Surrogate-model predictions

At the ML-estimated r2SCAN level, the As interstitial in the +5 charge state in monoclinic HfO2 shows a migration enthalpy of 2.86 eV.